Estimates from a network trained on simulations for possibly hypothetical materials (not calculations)

## Fr2CsSr3Bi3Br18 (P-1)
ML-r2SCAN+rVV10 results
mean electron mass: 1.33 electron masses

## Mn7In5 (C2/m), (311) surface
ML-r2SCAN results
work function: 4.21 eV

## AlGa3F12 (C2/m)
ML-r2SCAN results
bulk modulus: 70 GPa

## Y2RhSi3 (Fmmm)
ML-r2SCAN results
shear modulus: 70 GPa

## Bi3Se4(0001)/CaF2(111) stack
ML-r2SCAN+rVV10 results
remark: this method failed a lab check
work of separation: 0.21 J/m²

## amorphous TaBSiOxNy (Ta:B:Si = 81:10:9, O:N = 54:46)
ML-r2SCAN+rVV10 results
remark: a learned potential made the glass
formation energy: -2.12 eV/atom

## 1L GaTe/Rh(111) interface
ML-r2SCAN+rVV10 with HSE06 band edges results
remark: this method failed a lab check
electron barrier: 0.87 eV

## amorphous Sb21As11Te68
ML-r2SCAN with HSE06's shift results
remark: a learned potential made the glass; this method failed a lab check
estimated Tauc gap: 0.56 eV